Task: estimate the ML-r2SCAN result for intermetallic Ca₂MgRh₄Ga₃ in P4̄m2, #115.
Answer: plasma energy 3.57 eV

Task: estimate the ML-B3LYP result for PbBi₅Si₅BO₂₁ in P1, #1.
Answer: formation enthalpy -2.08 eV/atom